ML-r2SCAN meta-GGA gives a (001)-oriented TiZrSb surface (No. 129) a *OH adsorption energy ΔE from r2SCAN of -1.7 eV.
ML-RPBE predicts that a (001)-oriented IrPb surface (No. 123) has a ΔE_H (RPBE) of -0.4 eV.
ML-RPBE predicts that a (21-30)-oriented Lu6CdAg3Hg2 surface (No. 174) has a RPBE-calculated adsorption energy E_ads for H2O of -0.9 eV.
ML-RPBE predicts that a (201)-oriented BaPdGa surface (No. 129) has a ΔE_O (RPBE) of -1.3 eV.
ML-RPBE gives a (001)-oriented GePt3O8 surface (No. 71) a ΔE_Cl (RPBE) of 0.1 eV.
ML-RPBE predicts that a (101)-oriented Nb14WGa surface (No. 123) has a ΔE_N (RPBE) of -2.2 eV.
an ML model of the study of adsorption in HSE06 (starting from r²SCAN+rVV10's structures) predicts that a (001)-oriented ZrScNi2 surface (No. 38) has an energy of adsorption of CO from the Heyd–Scuseria–Ernzerhof (HSE06) functional of -2.2 eV.
ML-r2SCAN meta-GGA predicts that the (001) surface of BaTi8NbGa26AlO5 (I4mm) has a meta-GGA (r2SCAN) adsorption energy for *H of -0.1 eV.
an ML model of the study of adsorption in HSE06+D4 (starting from r²SCAN's structures) predicts that a (010)-oriented Fe5Pt4Ge surface (No. 65) has an E_ads of CO (HSE06+D4) of -1.4 eV.
ML-RPBE gives a (102)-oriented La3MgZn4 surface (No. 123) a RPBE-calculated adsorption energy E_ads for OH of -1.8 eV.
ML-r2SCAN meta-GGA gives the (102) surface of ZrTi2Pd9 (P4/mmm) a *HCOO adsorption energy ΔE from r2SCAN of -2.9 eV.
ML-RPBE predicts that a (02-21)-oriented InW3O9 surface (No. 155) has a ΔE_H (RPBE) of -0.3 eV.
ML-r2SCAN meta-GGA gives the (0001) surface of Ni2S3 (R-3m) a meta-GGA (r2SCAN) adsorption energy for *O of 2.2 eV.
ML-RPBE gives a (112)-oriented Ni2GaSn surface (No. 139) a RPBE-calculated adsorption energy E_ads for OH of 0.3 eV.
ML-r2SCAN meta-GGA predicts that a (101)-oriented Hf5Al3 surface (No. 140) has a meta-GGA (r2SCAN) adsorption energy for *H of -1.2 eV.
ML-RPBE gives a (010)-oriented Y3InAl surface (No. 63) a ΔE_O (RPBE) of -2.7 eV.
ML-RPBE predicts that the (110) surface of Rh4Cu2Be5 (I4mm) has a ΔE_H (RPBE) of -0.4 eV.
an ML model of the study of adsorption in HSE06 (starting from r²SCAN+rVV10's structures) predicts that a (0001)-oriented Ti3O surface (No. 167) has an Ead of H using HSE06 of -1.3 eV.
an ML model of the study of adsorption in HSE06+D4 (starting from r²SCAN's structures) gives a (10-10)-oriented V2Bi9Se6 surface (No. 194) an E_ads of CH3 (HSE06+D4) of 0.7 eV.
ML-r2SCAN meta-GGA gives a (001)-oriented Ca2CuGe surface (No. 38) a meta-GGA (r2SCAN) adsorption energy for *F of -2.9 eV.
ML-RPBE predicts that a (310)-oriented IrAl surface (No. 221) has a ΔE_H (RPBE) of -0.6 eV.
ML-RPBE predicts that a (21-31)-oriented Pr2Pt3Cu9As7 surface (No. 174) has a ΔE_O (RPBE) of 0.3 eV.
ML-RPBE predicts that a (116)-oriented Pt7SnGe2 surface (No. 139) has a ΔE_O (RPBE) of 1.2 eV.
ML-BEEF-vdW, on RPBE's structures predicts that a (0001)-oriented Pt2Pd3 surface (No. 166) has an adsorption energy ΔE_ads of CO calculated with the BEEF-vdW functional of -1.4 eV.